Neural-network predictions for materials that may not exist (not first-principles results):

crystal  space group  theory  result
hexagonal Hf2Cu2SbAsIr2  P63/mmc, No. 194  ML-DFT-r2SCAN  bare plasma frequency ωpl 2.9 eV
tetragonal RuPd3Pt4  P4/mmm, No. 123  ML-DFT-r2SCAN  bare plasma frequency ωpl 5.3 eV
Ba2CuAu  Pmc21  ML-DFT-r2SCAN  r2SCAN plasma frequency 2.6 eV
monoclinic Ag3PtCl2F6  C2/m, No. 12  ML-DFT-r2SCAN  bare plasma frequency ωpl 1.1 eV
hexagonal SrRh6SbAs3  P-6m2, No. 187  ML-DFT-r2SCAN  bare plasma frequency ωpl 3.1 eV
rhombohedral Ag3Te8  R-3, No. 148  ML-r2SCAN+rVV10  bare plasma frequency ωpl 3.4 eV
cubic RhPtCuAu  F-43m, No. 216  ML-DFT-r2SCAN  bare plasma frequency ωpl 5.3 eV
monoclinic Ti3Al4V12Cu3C8  P2/c, No. 13  ML-DFT-r2SCAN  bare plasma frequency ωpl 2.1 eV